Provenance: each value below was estimated by a machine-learned model emulating the named method, and none was calculated or measured. Some random noise has been added.

Question: For Be substituting for Si at the buried interface of amorphous Sc0.6La0.4O1.5-covered Si(001) (remark: an idealized interface; a learned potential made the glass), what is the segregation energy (best interface site versus semiconductor bulk, negative values favour pile-up) in ML-estimated r2SCAN? Answer: -0.3 eV.
Property: work of separation (relaxed separated slabs minus the joined interface, per unit area, with the impurity on its preferred side); system: Bi(0001) on Mo2C(111) (ζ-Fe2N structure) with Si at an areal density of 2.7 nm^-2 trapped beneath the film (remark: not checked against measurements); ML-estimated r2SCAN value: 0.99 J/m².
The ML-estimated HSE06 stepwise interstitial binding energy for the complex formed when a single Au interstitial joins a cluster of one N substituted next to a vacancy in germanium (remark: all defects neutral) is 4.4 eV.
The short answer is that the ML-estimated r2SCAN+rVV10 work of separation after relaxation for Au(001)/rutile-type IrO2(100) with an amount of Zr equivalent to 0.40 ML between film and substrate (remark: this method has passed no lab check, and failed one on pairs that react) is about 1.0 J/m2.
Next is As occupying one O site paired with the O vacancy at nearest-neighbour distance in α-Al2O3, where ML-estimated HSE06 puts the pair binding energy (energy of the isolated neutral defects minus that of the neutral pair) at 4.09 eV.
